A fitted model's guesses for known or invented materials:

At the ML-r2SCAN+rVV10 level, NaCl(001) covered by Re(0001) (remark: this method failed a lab check) shows an interfacial work of separation of 0.4 J/m2.
According to ML-r2SCAN+rVV10, LaGaO₃(010) covered by W(110) (remark: this method failed a lab check) has an interfacial work of separation of 3.0 J/m2.
At the ML-r2SCAN+rVV10 level, CaWO₄(112) covered by TiN(001) (remark: this method failed a lab check) shows an interfacial work of separation of 0.8 J/m2.
At the ML-r2SCAN+rVV10 level, Pt3Sn(111) on HfN(001) (rock salt structure) (remark: this method failed a lab check) shows an interfacial work of separation of 3.5 J/m2.
At the ML-r2SCAN+rVV10 level, AlN(101̄0) covered by Mg(0001) (remark: this method failed a lab check) shows an interfacial work of separation of 1.5 J/m2.
At the ML-r2SCAN+rVV10 level, Ti-terminated PbTiO₃(100) covered by RuAl(110) (remark: this method failed a lab check) shows an interfacial work of separation of 1.7 J/m2.
According to ML-r2SCAN+rVV10, Cd(0001) on B-ended ScB2(0001) (aluminium diboride structure) (remark: this method failed a lab check) has an interfacial work of separation of 2.2 J/m2.
According to ML-r2SCAN+rVV10, Nb-terminated NbB₂(0001) covered by Zn(0001) (remark: this method failed a lab check) has an interfacial work of separation of 3.5 J/m2.
According to ML-r2SCAN+rVV10, CuPd(110) on Li2O(110) (antifluorite structure) (remark: this method failed a lab check) has an interfacial work of separation of 1.2 J/m2.
According to ML-r2SCAN+rVV10, Sn(100) on BiOCl(001) (matlockite structure) (remark: this method failed a lab check) has an interfacial work of separation of 0.3 J/m2.
At the ML-r2SCAN+rVV10 level, Pt(111) on PbF2(110) (fluorite structure) (remark: this method failed a lab check) shows an interfacial work of separation of 0.7 J/m2.
At the ML-r2SCAN+rVV10 level, GaPO₄(011̄2) covered by W(110) (remark: this method failed a lab check) shows an interfacial work of separation of 1.8 J/m2.
According to ML-r2SCAN+rVV10, Pt₂Si(101) covered by Mo(110) (remark: this method failed a lab check) has an interfacial work of separation of 3.8 J/m2.
At the ML-r2SCAN+rVV10 level, S-terminated Ti₂SC(0001) covered by Pb(001) (remark: this method failed a lab check) shows an interfacial work of separation of 1.0 J/m2.
According to ML-r2SCAN+rVV10, ZnO(112̄0) covered by Ni(111) (remark: this method failed a lab check) has an interfacial work of separation of 1.7 J/m2.
At the ML-r2SCAN+rVV10 level, SnO₂(110) covered by Pb(001) (remark: this method failed a lab check) shows an interfacial work of separation of 1.1 J/m2.
At the ML-r2SCAN+rVV10 level, CaCO₃(101̄4) covered by Al(111) (remark: this method failed a lab check) shows an interfacial work of separation of 0.5 J/m2.
According to ML-r2SCAN+rVV10, SnO(001) covered by Al₃Sc(111) (remark: this method failed a lab check) has an interfacial work of separation of 0.8 J/m2.
At the ML-r2SCAN+rVV10 level, Ca(111) on Hf-ended SrHfO3(101) (orthorhombic perovskite structure) (remark: this method failed a lab check) shows an interfacial work of separation of 1.4 J/m2.
According to ML-r2SCAN+rVV10, IrSi(010) covered by NiAl(110) (remark: this method failed a lab check) has an interfacial work of separation of 3.5 J/m2.
According to ML-r2SCAN+rVV10, VB(111) covered by Pt(001) (remark: this method failed a lab check) has an interfacial work of separation of 5.0 J/m2.
At the ML-r2SCAN+rVV10 level, BaF₂(111) covered by Mo(110) (remark: this method failed a lab check) shows an interfacial work of separation of 0.7 J/m2.
At the ML-r2SCAN+rVV10 level, W(110) on SnO2(100) (rutile structure) (remark: this method failed a lab check) shows an interfacial work of separation of 3.6 J/m2.
At the ML-r2SCAN+rVV10 level, Mg-terminated MgB₂(0001) covered by Cd(0001) (remark: this method failed a lab check) shows an interfacial work of separation of 1.5 J/m2.